Surrogate-model predictions

surrogate HSE06 gives the 1NN complex of substitutional N on the O site with a single Sr atom replacing Hf in HfSiO4 (I41/amd) a complex binding energy for total charge +3 of 3.68 eV.
estimated HSE06 predicts that Sc on La's site next to interstitial Cl in rhombohedral LaAlO3 (R-3c) has a binding energy when E_F lies at the valence band's top of 0.75 eV.
ML-estimated HSE06 predicts that S on the Ge site paired with a vacancy on the Ge site in zinc-blende SiGe (an ordered alloy) has a binding energy (attraction positive) for S_Ge(+1) + v_Ge(-1) → S_Ge–v_Ge(0) of 1.75 eV.
surrogate HSE06 gives a nearest-neighbor pair of substitutional Te on the N sublattice and Al on the Si site in β-Si3N4 a defect-pair binding energy for Al_Si(0) + Te_N(+2) + h⁺ → Al_Si–Te_N(+3) of 1.71 eV.
ML-HSE06 gives the Mo-on-Ga substitution as a nearest neighbour of Mn at a site normally held by In in CuAu-I ordered InGaAs2 (P-4m2) (an ordered alloy) a neutral-state association energy of 0.63 eV.
ML-HSE06 gives a complex of substitutional La on the Ga site and substitutional Li on the Zn site at nearest-neighbour separation in InGaZnO4 (P2/m) (an ordered alloy) a binding energy at E_F = mid-gap of 0.15 eV.
estimated HSE06 predicts that Se on Si's site next to interstitial Co in silicon has a binding energy of the pair in charge state +1 of 0.56 eV.
estimated HSE06 predicts that substitutional Al on the Ge site next to the Zn_Ge substitutional defect in diamond-cubic Ge (Fd-3m) has a complex binding energy with E_F at the valence band's top of -0.13 eV.